Estimated by a model fitted to DFT

ML-estimated r2SCAN+rVV10 predicts that cubic YIr2(111) on top of CsCl-type PrHg(111) has a work of interfacial separation of 4 J m⁻².

ML-estimated r2SCAN+rVV10 gives L12 CuAu3(111) on top of hexagonal Pt2Ge(11-21) a work of interfacial separation of 2.5 J m⁻².